Neural-network predictions (not calculations).

ML-r²SCANh run on RaCa7Zr4Ti4O24 (Fmm2, No. 42) finished: formation energy = -3.50 eV atom⁻¹
ML-r²SCAN run on Ga3GeCN3 (Pmn21, No. 31) finished: formation energy = -0.38 eV atom⁻¹
ML-r²SCAN run on ZnCa5O6 (Fmm2, No. 42) finished: formation energy = -2.88 eV atom⁻¹
ML-r²SCAN run on TiAl2Ga8Fe2Pd10 (I4/mmm, No. 139) finished: formation energy = -0.56 eV atom⁻¹
ML-r²SCAN+U run on BiBaAlTe5 (P21/c, No. 14) finished: formation energy = -0.79 eV atom⁻¹
ML-HSE06 run on Sr2ThO4 (Pbam, No. 55) finished: formation energy = -3.30 eV atom⁻¹
ML-r²SCAN run on Hf4MnBi2 (I4/mcm, No. 140) finished: formation energy = -0.29 eV atom⁻¹
ML-r²SCAN+rVV10 run on CuGe3O8F48 (C2/m, No. 12) finished: formation energy = -0.95 eV atom⁻¹
ML-r²SCAN run on TaRhIrPt (P-3, No. 147) finished: formation energy = -0.67 eV atom⁻¹
ML-r²SCAN run on Ba2CuSn (Amm2) finished: formation energy = -0.39 eV atom⁻¹
ML-r²SCAN+rVV10 run on Au4Zn5Ti (P-1, No. 2) finished: formation energy = -0.24 eV atom⁻¹
ML-r²SCAN+rVV10 run on Ge2CrSbS6 (P1, No. 1) finished: formation energy = -0.49 eV atom⁻¹
ML-r²SCAN+rVV10 run on LiInAlSbN4 (Pc, No. 7) finished: formation energy = -0.53 eV atom⁻¹
ML-r²SCAN run on La4Cu3Cd (Pmm2, No. 25) finished: formation energy = -0.16 eV atom⁻¹
ML-r²SCAN+rVV10 run on Cs2K5Rh3 (Cmc21, No. 36) finished: formation energy = 0.19 eV atom⁻¹
ML-r²SCAN+U run on YMnFeO4 (P4122) finished: formation energy = -2.58 eV atom⁻¹